Predictions of a model fitted to DFT for known or invented materials.

Ag2Zn3F8 (R-3m)
functional: ML-r2SCAN
ion-clamped dielectric constant: 2.49

ordered Cs0.5Li0.5BC7 (Amm2)
functional: ML-r2SCAN
ε∞ (r2SCAN): 8.6

BiIn2GaS6 (P21/m)
functional: ML-HSE06
ion-clamped dielectric constant: 6.87

K3BiO3 (I-43m)
functional: ML-HSE06
ion-clamped dielectric constant: 2.91

Cs2Mo4O11 (P-4n2)
functional: ML-r2SCAN
ε∞ (r2SCAN): 4.66

HoMn2NbNi2O9 (P21/m)
functional: ML-HSE06
ion-clamped dielectric constant: 5.26

Sr3In2(PO4)4 (P21/c)
functional: ML-HSE06
ion-clamped dielectric constant: 2.74

Ag2ZnGeS4 (Cm)
functional: ML-r2SCAN
ε∞ (r2SCAN): 6.56

LiNb2O5 (P-1)
functional: ML-r2SCAN
ion-clamped dielectric constant: 6.99

Cs2NiCl4 (P2/m)
functional: ML-HSE06
ion-clamped dielectric constant: 2.73

Ag2HgSiTe2S2 (P1)
functional: ML-r2SCAN
ε∞ (r2SCAN): 8.7

LiGaOS (Pmmm)
functional: ML-HSE06
ion-clamped dielectric constant: 4.11

Mg3B14C6N8 (P-3)
functional: ML-r2SCAN
ε∞ (r2SCAN): 5.91

matlockite-type neodymium oxychloride
functional: ML-HSE06
ion-clamped dielectric constant: 3.88

Cs12Ba2PmBr19 (R-3)
functional: ML-HSE06
ion-clamped dielectric constant: 2.61

FeSe2 (iron diselenide) (Pa-3)
functional: ML-HSE06
ion-clamped dielectric constant: 13.1

NaTlBr4 (P212121)
functional: ML-r2SCAN
ε∞ (r2SCAN): 3.83

SrBi6O4(PO4)4 (P-1)
functional: ML-r2SCAN
ion-clamped dielectric constant: 4.22

Li3AlS3 (Pnma)
functional: ML-r2SCAN
ion-clamped dielectric constant: 3.72

GaAl4N5 (Imm2)
functional: ML-HSE06
ion-clamped dielectric constant: 4.34

Ca2ScNbO6 (P-1)
functional: ML-r2SCAN
ion-clamped dielectric constant: 4.51

BaMgOTe (P63mc)
functional: ML-r2SCAN and r2SCAN+rVV10
ion-clamped dielectric constant: 4.80

KMgCrF6 (P-31c)
functional: ML-r2SCAN+U and HSE06
ion-clamped dielectric constant: 1.95

Na2HgGe4Bi2S10 (R3m)
functional: ML-r2SCAN and r2SCAN+rVV10
ion-clamped dielectric constant: 9.0